Within ML-HSE06, H22C17N6ClO4 (P-1) is found to have a predicted band gap of 2.9 eV.
Within ML-r2SCAN+D4, Bi2Te3 (R-3m) (temperature: 300) is found to have a mean lattice thermal conductivity with one isotope of each element at 300 K by the Boltzmann equation in r2SCAN of 1.7 W/(m K).
Ga on Ge's site in Li2HgGeTeSe3 (Cm) (in the growth that favours it most) was studied in ML-r2SCAN+rVV10 with HSE06 band edges (remark: further charges may be stable), where its formation energy with Fermi level in mid gap equals 0.4 eV.
A F vacancy defect (Vac$_{\mathrm{F}}$) in RbKZnF$_4$ (C2/c, monoclinic) was studied in ML-DD-RSH-CAM (remark: further charges may be stable), where its transition level above valence band (+1/0) equals 8.3 eV.
Within ML-r²SCAN, amorphous In47N16Te21Se16 (remark: a learned potential made the glass) is found to have a static dielectric constant of 23.
Li$_6$SbH$_2$I (Fm$\bar{3}$m, cubic) was studied in ML-r2SCAN+rVV10, where its hole mass equals 0.7 m_e.
A dilute Ga solute in Cu (Fm-3m) was studied in ML-r²SCAN, where its heat of solution from its element equals -0.4 eV.
Within ML-r²SCAN, a neutral F vacancy defect (Va$_{\mathrm{F}}$) in Sc$_5$VF$_6$ (C2/m, monoclinic) (F-rich regime) is found to have a defect formation energy of 5.5 eV.